A fitted model's guesses for possibly hypothetical materials (not calculations):

Within ML-HSE06, a Sr antisite on the N site (SrN) in Sr2CaBiN (Fdd2, No. 43) (remark: further charges may be stable) is found to have a (+1/0) defect level above the top of the valence band of 0.88 eV.

Within ML-r²SCAN+rVV10 with HSE06 band edges, the La2SiO5(−101) (X1 oxyorthosilicate type)/Rh(111) interface is found to have an E_c − E_F at the interface of 3.21 eV.

a-Ge9As19Te33Se39 (at.%) was studied in ML-r²SCAN+D3 (remark: a learned potential made the glass), where its estimated energy gap excluding band tails equals 1.31 eV.

TiSi2(111) (Fddd)/tetragonal Ba2HfS4(001), coincidence cell 2 was studied in ML-r²SCAN+rVV10 with HSE06 band edges (remark: this method failed a lab check), where its E_c − E_F at the interface equals -0.47 eV.